Estimates, from a fitted model

Columns: ML-estimated static relative permittivity; ML-estimated highest phonon frequency [cm⁻¹]; ML-estimated thermal conductivity [W/(m K)]
Ge7O23Sr6Zn3, 9 880 2.24
Sr2CaTi2O7, 120 776 2.32
ErN5O14, 5.1 1773 1.65
CaK2O12V4, 9 998 1.84
Ir0.536Rh0.134S2, 13 480 9.1
K2PbP4O12, 10 1182 1.26
LaO7ScSi2, 11 1056 3.34
ClIRb2, 4.9 112 1.73
Ga3La3O12Sc2, 17 742 3.35
O6SmTaZr (#62), 32 852 2.53
Li6Mg3O16P4, 7.0 1163 3.35
K3Ta3Ge2O13, 30 982 1.85
Mo2NaO8Sc, 10 936 2.48
Mg0.79V2Cu0.21O6, 11 983 3.22
N2TiZn (#33), 15 781 11.8
NiIF, 6.1 404 3.61